{"formula": "GaSBr", "sg": "Pnnm, no. 58", "xc": "ML-HSE06+D3", "ΔHf [eV per atom]": -0.87}
{"formula": "Li3CdSbO5", "sg": "P-1, no. 2", "xc": "ML-HSE06", "electronic part of the relative permittivity (εel)": 3.43}